Predictions of a model fitted to DFT (not calculations).

Crystal & Space group & Case & Functional & Remark & Result \\
\hline
cubic Ac1 S2 Tl1 & Fd$\bar{3}$m & - & ML-HSE06 & - & predicted smallest direct band-gap energy E$_g$,dir 2.9 eV \\
monoclinic As2 Au1 Hg1 Na1 Sr1 & P2$_1$/m & - & ML-r²SCAN+rVV10 & - & tensile modulus 61 GPa \\
triclinic La5 Pt6 Ru5 Zn4 & P$\bar{1}$ & - & ML-r2SCAN & - & imaginary part of the interband dielectric function at 1 eV 41 \\
cubic Ga6 Ir7 Y4 & Im$\bar{3}$m & - & ML-r2SCAN & - & imaginary part of the interband dielectric function at 1 eV 28 \\
R-3m KErTe2(0001) on P31c Si3N4(10-10) & - & - & ML-r²SCAN+rVV10 with HSE06 band edges & 4f levels left out & CBO (KErTe$_2$ − Si$_3$N$_4$) -2.7 eV \\
rhombohedral Mn1 O3 Sn1 & R$\bar{3}$c & - & ML-r²SCAN+U & - & magnetic energy difference ΔE = E$_{other}$ − E$_{FM}$ (lowest-energy other order) -16 meV per magnetic atom \\
Pt3AgAs & Pbcm & - & ML-r2SCAN & - & product of electrical resistivity ρ and carrier mean free path λ 18 ×10⁻¹⁶ Ω m² \\
rhombohedral Bi2 Cu1 Fe1 O6 & R3 & - & ML-r²SCAN+U & - & phonon contribution to the Helmholtz free energy (T = 298 K) 19 meV/atom \\
triclinic Ba2 Nb1 O6 V1 & P$\bar{1}$ & - & ML-r²SCAN+U & - & separation of the two highest valence bands in the VBM spin channel 0.03 eV \\
CaNi2P2 & I4/mmm & - & ML-r2SCAN & - & optical dielectric constant (imaginary part, 633 nm) 11 \\
rhombohedral Ca1 Mo9 Y2 & R$\bar{3}$m & - & ML-r2SCAN & - & solar absorptance α$_s$ (opaque) 35 % \\
monoclinic Cr1 Li1 P2 Se6(1 0 0) surface & P2/c & from the bulk band edges & ML-HSE06 & - & electron affinity 4.3 eV \\
Sc6P3SeS2 & C2/m & - & ML-r2SCAN & - & density of states at the Fermi level 0.36 per eV per atom \\
tetragonal Ag1 Ga5 Zn8 & I$\bar{4}$ & - & ML-r2SCAN & - & minimum Drude plasma frequency over polarization directions 4.3 eV \\
monoclinic Ag1 Ba5 & C2 & - & ML-r2SCAN & - & maximum Drude plasma frequency 1.4 eV \\
tetragonal Cd1 Ga4 Mn1 S8 & P$\bar{4}$ & - & ML-r²SCAN shifted to the HSE06 gap & - & direct-transition absorption onset at α = 10 × 10⁴ cm⁻¹ 4.2 eV \\
monoclinic Ag1 Cu1 Mg1 S3 Se1 Si1 & P2/c & - & ML-r2SCAN & - & tensile modulus 54 GPa \\
tetragonal Bi25 O46 Sr5 Tl2 & I$\bar{4}$ & - & ML-r2SCAN & - & highest LO phonon frequency at Γ 639 1/cm \\
Cs4Be3(AsO4)3F & P-43n & - & ML-HSE06 & - & predicted fundamental gap including spin–orbit effects 6.1 eV \\
NiAuTe3 & C2/m & - & ML-r2SCAN & - & best-axis ρλ 17 ×10⁻¹⁶ Ω m² \\
monoclinic Ir1 La4 Ni3 & Pm & - & ML-r2SCAN & - & small-sphere absorption in water over the 700–1350 nm range 4.6 μm²/μm³ \\
Cs2MnO2 & Immm & at 300 K & ML-r2SCAN & - & 50% quantile of the κ$_L$-weighted phonon frequency distribution 43 1/cm \\
orthorhombic O2 Sc1 Se1 Y1 & Pmm2 & - & ML-r²SCAN+rVV10 & - & magnetization M 0.00 μ_B/atom \\
hexagonal Al2 Cs3 F9 & P6$_3$/mmc & - & ML-r²SCAN + spin-orbit coupling & - & electronic band gap at the r2SCAN+SOC level 8.0 eV \\
tetragonal Cu2 Hf1 Sc3 & P4/mmm & - & ML-r2SCAN & - & minimum Drude plasma frequency over polarization directions 2.6 eV \\
trigonal Ag5 Sb1 Te5 & P$\bar{3}$1m & - & ML-r2SCAN & - & small-sphere absorption in water over the 700–1350 nm range 7.5 μm²/μm³ \\
monoclinic Rh5 Si1 & C2/m & - & ML-r2SCAN & - & LSPR quality factor −ε′/ε″ (λ = 633 nm) 0.7 \\
triclinic Co2 Mo1 Ni2 O7 & P$\bar{1}$ & - & ML-r²SCAN+U & - & phonon contribution to the Helmholtz free energy (T = 600 K) -47 meV/atom \\
tetragonal Cu2 O4 Ru1 & P4$_1$ & - & ML-r2SCAN & - & maximum TSM electromechanical coupling k² 0 % \\
tetragonal Ba1 Rh2 Te2 & I4/mmm & - & ML-r2SCAN & - & mass density 7.9 g cm⁻³ \\
triclinic C2 Co1 O4 & P1 & - & ML-r²SCAN+U & - & largest local moment 2.6 μ_B \\
orthorhombic Cd2 O4 Si1 & P2$_1$2$_1$2 & F-for-O substitution & ML-HSE06 & further charges may be stable & transition level ε(+/0) measured down from the CBM 0.0 eV \\